Estimates, from a fitted model

ML-estimated band gap E_g [eV]
La₀.₈Sr₀.₂YbO₃: 4.09
Eu3Sb4O9: 1.74
Na2Zn0.04Cd0.96Ge2S6: 2.81
Zr₀.₆₆Sc₀.₃₄O₁.₉₁₇₄: 5.10
Rb2HClO: 5.16
Sb₂Se₁.₂S₁.₈: 1.39
GaSc₃O₆: 5.71
Bi2Te0.59Se2.41: 0.28